Surrogate-model predictions for known or invented materials (not calculations):

the junction between Mg₀.₀₆₂₅Cd₀.₀₆₂₅Zn₀.₈₇₅O and GaₓAl₁₋ₓN (x = 0.1875) on a (0001) GaN substrate was studied in ML-HSE06+SOC (remark: this method failed a lab check), where its conduction-band offset (Ga₀.₁₈₇₅Al₀.₈₁₂₅N minus Mg₀.₀₆₂₅Cd₀.₀₆₂₅Zn₀.₈₇₅O) equals 1.44 eV. Within ML-HSE06+SOC, the junction between MgS₁₋ₓTeₓ (x = 0.0625) and GaAs on a (001) GaAs substrate (remark: this method failed a lab check) is found to have a conduction-band offset (GaAs minus MgS₀.₉₃₇₅Te₀.₀₆₂₅) of -0.51 eV.